Q: What does ML-r²SCAN with hybrid band edges give for the amorphous Hf0.8P0.2O2.1/GaN interface (remark: a learned potential made the glass; this method failed a lab check)?
A: The electron barrier is 2.48 eV.

Task: estimate the ML-r2SCAN result for the (0001) surface of CaZn2Sb2 (P-3m1).
Answer: ionization energy 4.55 eV

Q: What does ML-HSE06 give for LiNi2Al (I4/mmm)?
A: The predicted band gap is 0.00 eV.

Task: estimate the ML-r²SCAN+rVV10 with HSE06 band edges result for La2SiO5(10-1) [P2_1/c] covered by Ti3B4(001) [Immm] (remark: this method failed a lab check).
Answer: electron barrier 1.50 eV

Task: estimate the ML-RPBE result for ZrIn(101) surface (P4/mmm).
Answer: adsorption energy of O by RPBE -2.00 eV

Q: What does ML-HSE06 give for NdTaMn2CoO9 (P1) (remark: 4f levels left out)?
A: The predicted band gap is 2.08 eV.

Q: What does ML-r²SCAN+U give for Fe2CoSbSN4O18 (P4_2nm)?
A: The hole mass is 10.9 m_e.

Q: What does an ML model of the study of a defect (r²SCAN, against HSE06's band edges) give for Fe(Si) in carborundum (SiC) (R3m) (remark: further charges may be stable)?
A: The defect's formation energy in mid-gap, under the growth that favours it is 3.39 eV.

Q: What does ML-r2SCAN give for a pair of Nb_Lu and Lu_Nb antisite defects in Lu3NbO7 (P1) (charge: 0)?
A: The energy to exchange two nearby atoms is 1.14 eV.

Task: estimate the ML-r2SCAN result for amorphous Si0.68La0.25Ta0.07O1.91 (remark: a learned potential made the glass).
Answer: formation energy -3.12 eV/atom

Q: What does ML-r²SCAN+rVV10 give for the Ta(110)/GaSe monolayer contact?
A: The unrelaxed work of separation is 4.20 J/m².

Task: estimate the ML-r²SCAN+rVV10 result for LaZnGeH (P3m1).
Answer: mean electron mass 0.33 m_e

Task: estimate the ML-r²SCAN+rVV10 result for Ba2TeS (P-3m1) (remark: without LO-TO splitting).
Answer: top optical phonon 195 cm-1

Task: estimate the ML-r2SCAN result for amorphous Ti0.29In0.26Ga0.23Sn0.22O1.755 (remark: a learned potential made the glass).
Answer: static dielectric constant 17.0

Task: estimate the ML-r2SCAN result for Ba2(O2)F2 (C2/m).
Answer: predicted band gap 3.63 eV

Q: What does ML-r²SCAN+rVV10 give for the NiSi2(111)/arsenene monolayer contact?
A: The unrelaxed work of separation is 0.73 J/m².